Calculated results with some random noise added

orthorhombic Si₂N₂O, diffusion of interstitial Au, q=+1 by approximate r2SCAN -> E_mig along [0 0 1] 0.64 eV
fluorite-type CaF₂, diffusion of interstitial S, q=+2 by approximate HSE06 -> migration energy (Em) for three-dimensional transport 0.8 eV
Al2O3 (R-3c), Mo migration by the interstitial mechanism, corundum, charge +3, unpaired electrons: 3 by approximate r2SCAN (remark: 1 of the search's elastic bands or relaxations gave no result, which could hide a lower path) -> E_mig along [0 0 1] 3.65 eV
wurtzite ZnO, diffusion of interstitial Al, q=+3 by approximate r2SCAN (remark: In r2SCAN a form with the displaced host atom further from the guest, or the host further rearranged, lies up to 0.3 eV below the lowest compact form) -> (0 0 1) in-plane migration barrier 1.33 eV
WSe2 (P63/mmc), B migration by the interstitial mechanism, bulk 2H, charge -1 by approximate r2SCAN -> (0 0 1) in-plane migration barrier 1.34 eV
polar orthorhombic HfO₂, diffusion of interstitial Al, q=+1 by approximate r2SCAN -> E_mig along [0 0 1] 1.9 eV
MgO (Fm-3m), Ga migration by the interstitial mechanism, rock-salt, charge +3 by approximate r2SCAN -> migration energy (Em) for three-dimensional transport 0.87 eV
LaAlO3 (R-3c), In migration by the interstitial mechanism, rhombohedral, charge +1 by approximate r2SCAN (remark: r2SCAN's barrier changed by -0.31 eV from the smaller supercell to the larger, so it may not be converged in the cell's size) -> (0 0 1) in-plane migration barrier 1.13 eV
ZrSiO4 (I41/amd), Ca migration by the interstitial mechanism, zircon-type, charge +2 by approximate r2SCAN -> E_mig along [0 0 1] 0.33 eV
diamond-cubic Si, diffusion of Si-site Sb via Si vacancies, q=+1 by approximate r2SCAN -> migration energy (Em) for three-dimensional transport 1.42 eV
zinc-blende BN, diffusion of interstitial Ni, q=0 by approximate r2SCAN -> migration energy (Em) for three-dimensional transport 0.76 eV
Cu2O (Pn-3m), Zn migration by the interstitial mechanism, cuprite, charge 0 by approximate HSE06 -> migration energy (Em) for three-dimensional transport 0.91 eV
bcc Ta, diffusion of interstitial N by approximate r2SCAN -> migration energy (Em) for three-dimensional transport 1.94 eV
bixbyite In₂O₃, diffusion of interstitial Ga, q=+3 by approximate r2SCAN -> migration energy (Em) for three-dimensional transport 0.86 eV
fcc Al, diffusion of Al-site Pd via Al vacancies by approximate r2SCAN -> migration energy (Em) for three-dimensional transport 1.03 eV
diamond-cubic Ge, diffusion of interstitial Ta, q=+2, unpaired electrons: 3 by approximate HSE06 -> migration energy (Em) for three-dimensional transport 0.99 eV
4H-SiC, diffusion of Si-site Ga via Si vacancies, q=-2, unpaired electrons: 3 by approximate HSE06 (remark: The lowest form has the vacancy as far from the guest as the definition allows, so they may repel, and be kept together only by the definition; At the lowest form or the saddle a carrier is only weakly bound, and spreads over much of the supercell; If the spin changes on the way, to 1 unpaired electrons, the barrier in r2SCAN could be as low as 3.64 eV; If the spin changes on the way, to 1 unpaired electrons, the barrier in HSE06 could be as low as 3.52 eV) -> (0 0 1) in-plane migration barrier 3.45 eV
zinc-blende GaP, diffusion of interstitial Ni, q=0 by approximate HSE06 -> migration energy (Em) for three-dimensional transport 0.56 eV
rutile SnO₂, diffusion of interstitial Ru, q=+2 by approximate HSE06 (remark: At the highest saddle the closed shell isn't the lowest electronic state; If the spin changes on the way, to 2 unpaired electrons, the barrier in r2SCAN could be as low as 1.88 eV) -> migration energy (Em) for three-dimensional transport 2.76 eV
TiO2 (P42/mnm), Hf migration by the vacancy mechanism, rutile, on Ti's site, paired with a vacancy of Ti, charge -4 by approximate HSE06 -> E_mig along [0 0 1] 2.46 eV
zircon-type HfSiO₄, diffusion of interstitial Cl, q=-1 by approximate r2SCAN (remark: In r2SCAN a form with the displaced host atom further from the guest, or the host further rearranged, lies up to 0.6 eV below the lowest compact form) -> E_mig along [0 0 1] 0.54 eV
zinc-blende ZnSe, diffusion of interstitial Na, q=+1 by approximate HSE06 -> migration energy (Em) for three-dimensional transport 0.75 eV
rutile GeO₂, diffusion of interstitial Ag, q=+2, unpaired electrons: 1 by approximate HSE06 -> E_mig along [0 0 1] 0.53 eV